crystal, symmetry, functional, m_e* in the ab plane [m₀]
ZnGa2Te4, P-42m, ML-r²SCAN+rVV10, 0.233
SnCrMo2O8, P-3m1, ML-r²SCAN+U, 2.68
Ba3Sr2GaTe5Br2Cl, I4/mcm, ML-r²SCAN+rVV10, 0.39
Cr2ScTlO8, No. 164, ML-DFT (r2SCAN), 1.28
Nb3K3Si2O13, No. 189, ML-DFT (r2SCAN), 3.1
KScPo2, P63/mmc, ML-r²SCAN+rVV10, 0.66
BaGeP2, No. 122, ML-DFT (r2SCAN), 0.43
AuInK2O4, No. 82, ML-DFT (r2SCAN), 1.39